Estimated by a model fitted to DFT

SiC (P63mc), vanadium migration by the interstitial mechanism, 4H, charge +3 / ML-estimated DFT (r2SCAN) / migration barrier 2.72 eV
corundum Al2O3, N(i) migration, singly negative / ML-estimated DFT (r2SCAN) / migration barrier 1.77 eV
rutile GeO2, interstitial vanadium diffusion, doubly positive / estimated DFT (r2SCAN) / migration barrier 1.25 eV
monoclinic ZrO2, Vac(Zr)-mediated Al(Zr) diffusion, net charge -5 / ML-estimated hybrid DFT (HSE06) / migration barrier 2.25 eV
zircon-type HfSiO4, interstitial vanadium diffusion, singly positive / ML-hybrid DFT (HSE06) / migration barrier 0.91 eV
diamond-cubic C, Vac(C)-mediated Cr(C) diffusion, singly negative / surrogate DFT (r2SCAN) / migration barrier 7.64 eV
InP, Ge(i) migration, net charge 0 / ML-estimated hybrid DFT (HSE06) / migration barrier 0.93 eV
orthorhombic YF3, B(i) migration, singly positive / ML-predicted hybrid DFT (HSE06) / migration barrier 0.93 eV